Machine-learning estimates, not calculations

compound  system  functional  remark  +1/0 thermodynamic level below the CBM [eV]
monoclinic HfO2  nearest-neighbor pair of an extra, interstitial Be atom and Ta at a Hf site  estimated HSE06  shallow levels aren't counted  1.18